Machine-learning estimates, not calculations

{"formula": "wurtzite GaN", "case": "nearest-neighbor pair of interstitial Na and C at a Ga site", "xc": "surrogate HSE06", "remark": "shallow levels aren't counted", "ε(+2/0) − E_V [eV]": 2.82}
{"formula": "rutile GeO2", "case": "complex of the Ge vacancy and a single Mo atom replacing Ge at nearest-neighbour separation", "xc": "ML-HSE06", "complex binding energy, Mo_Ge(+2) + v_Ge(-1) → Mo_Ge–v_Ge(+1) [eV]": 2.24}